Crystal & Space group & System & Functional & Remark & Result \\
\hline
AlNi6Sc2 & P-3m1 & - & ML-DFT-r2SCAN & - & estimated band gap 0.00 eV \\
ZnSiN2 & Pna21 & - & ML-r2SCANh & without LO-TO splitting & highest optical phonon frequency at Γ 943 cm⁻¹ \\
AuNiCoMn & P42/mmc & (100) face & ML-RPBE & - & ΔE_N (RPBE) -0.24 eV \\
SCdGeTe3 & Cm & Ge on S's site, in the growth that favours it most & ML-r2SCAN+rVV10 with HSE06 band edges & further charges may be stable & E_form (E_F at midgap) 1.29 eV \\
Sc2FeSe4 & Fd-3m & (110) face, from the bulk band edges & ML-DFT-HSE06 & - & ionization potential (IP) 5.90 eV \\
TiSi/N-terminated diamond(110) Schottky contact & - & - & ML-r2SCAN with HSE06 band edges & this method failed a lab check & n-type Schottky barrier 2.69 eV \\
VRb3O4 & P212121 & - & ML-r2SCAN+rVV10 & - & bulk elastic modulus 32.6 GPa \\
a-SiO2/(La,W)O_x/a-HfO2 (La:W = 50:50 in the interlayer) & - & - & ML-DFT-r2SCAN & a learned potential made the glass; this method failed a lab check; the HfO2 is largely crystalline & ΔVt -0.418 V \\